Values estimated by a neural network for known or invented materials (not simulated directly):

- rhombohedral intermetallic La₆RuRh (R3̄): ML-r2SCAN hydrostatic bulk modulus 31 GPa